Surrogate-model predictions

We ran ML-r²SCAN+rVV10 on copper germanide (100) on Zr$_5$Te$_6$(10$\bar{1}$1) and found that its work of separation is 1.01 J/m².
When Im-3m Fe(100) on P-3m1 SnS2(0001) is calculated with ML-r²SCAN+rVV10 (remark: this method failed a lab check: work of separation), the work of separation is 2.48 J/m².
We ran ML-r²SCAN+rVV10 on bismuth oxybromide (001) on magnesium aluminate (100) and found that its work of separation is 0.74 J/m².
We ran ML-r²SCAN+rVV10 on iron(110) on LaOS(111) (remark: this method failed a lab check: work of separation) and found that its work of separation is 1.24 J/m².
We ran ML-r²SCAN+rVV10 on Fm-3m LaH2(111) on Fm-3m Pt(111) and found that its work of separation is 3.85 J/m².
When magnesium(10$\bar{1}$0) on silver metagermanate (010) is calculated with ML-r²SCAN+rVV10 (remark: this method failed a lab check: work of separation), the work of separation is 2.33 J/m².
When tantalum diboride (10$\bar{1}$2) on Sb$_2$Te(0001) is calculated with ML-r²SCAN+rVV10, the work of separation is 1.54 J/m².
We ran ML-r²SCAN+rVV10 on dititanium carbide (111) on Ti$_2$InN(0001) and found that its work of separation is 5.51 J/m².
We ran ML-r²SCAN+rVV10 on tantalum(111) on Ti$_2$GaC(0001) and found that its work of separation is 4.01 J/m².
We ran ML-r²SCAN+rVV10 on Im-3m Li(110) on Immm CsS(101) (remark: this method failed a lab check: work of separation) and found that its work of separation is 1.62 J/m².
When P-3m1 Ba5Nb4O15(0001) on R-3 CaSnO3(0001) is calculated with ML-r²SCAN+rVV10, the work of separation is 1.9 J/m².
When chrome carbide (100) on aluminum arsenide (100) is calculated with ML-r²SCAN+rVV10 (remark: this method failed a lab check: work of separation), the work of separation is 2.96 J/m².
We ran ML-r²SCAN+rVV10 on Pd$_{13}$Te$_3$(111) on manganese titanate (0001) (remark: this method failed a lab check: work of separation) and found that its work of separation is 1.52 J/m².
When P-62m TaN(10-10) on P6222 NbGe2(10-10) is calculated with ML-r²SCAN+rVV10, the work of separation is 3.89 J/m².
We ran ML-r²SCAN+rVV10 on PtSn(10$\bar{1}$0) on YGa$_2$(11$\bar{2}$0) and found that its work of separation is 1.71 J/m².
When terbium arsenide (100) on CZTSe(100) is calculated with ML-r²SCAN+rVV10 (remark: this method failed a lab check: work of separation), the work of separation is 0.77 J/m².
We ran ML-r²SCAN+rVV10 on cubic carbon(111) on lithium nitride (11$\bar{2}$0) and found that its work of separation is 2.68 J/m².
When NbIr$_3$(100) on zirconium(0001) is calculated with ML-r²SCAN+rVV10, the work of separation is 6.27 J/m².
We ran ML-r²SCAN+rVV10 on Cmcm Pd3Te2(110) on I4/mmm Bi2O2Te(101) (remark: this method failed a lab check: work of separation) and found that its work of separation is 0.92 J/m².
We ran ML-r²SCAN+rVV10 on pentatitanium trisilicide (10$\bar{1}$0) on beryllium fluoride (10$\bar{1}$1) (remark: this method failed a lab check: work of separation) and found that its work of separation is 1.32 J/m².
We ran ML-r²SCAN+rVV10 on YZn(110) on cobalt monosilicide (110) and found that its work of separation is 2.99 J/m².
When platinum manganese (110) on tetragonal yttrium disilicide (103) is calculated with ML-r²SCAN+rVV10, the work of separation is 3.18 J/m².
We ran ML-r²SCAN+rVV10 on cubic lanthanum(111) on silver(111) and found that its work of separation is 2.02 J/m².
We ran ML-r²SCAN+rVV10 on Ru$_2$B$_3$(10$\bar{1}$0) on zirconium(10$\bar{1}$1) and found that its work of separation is 5.19 J/m².
When zirconium silicon sulfide (001) on barium metaplumbate (001) is calculated with ML-r²SCAN+rVV10 (remark: this method failed a lab check: work of separation), the work of separation is 1.52 J/m².
When BaAg$_5$(0001) on Ag$_3$Sn(100) is calculated with ML-r²SCAN+rVV10, the work of separation is 1.84 J/m².
When tantalum monoboride (111) on yttrium fluoride (010) is calculated with ML-r²SCAN+rVV10 (remark: this method failed a lab check: work of separation), the work of separation is 0.77 J/m².
We ran ML-r²SCAN+rVV10 on Ta$_3$Al$_2$C(100) on calcium molybdate (112) (remark: this method failed a lab check: work of separation) and found that its work of separation is 1.9 J/m².
We ran ML-r²SCAN+rVV10 on P4/nmm BaHCl(001) on P3121 B2O3(01-11) and found that its work of separation is 0.4 J/m².
When copper dialuminide (110) on AuSn(10$\bar{1}$0) is calculated with ML-r²SCAN+rVV10, the work of separation is 1.67 J/m².
We ran ML-r²SCAN+rVV10 on lanthanum hexaboride (111) on neodymium hexaboride (111) and found that its work of separation is 2.98 J/m².
We ran ML-r²SCAN+rVV10 on Ba$_2$ZnAs$_2$(110) on titanium dioxide (110) [P4$_2$/mnm] and found that its work of separation is 0.74 J/m².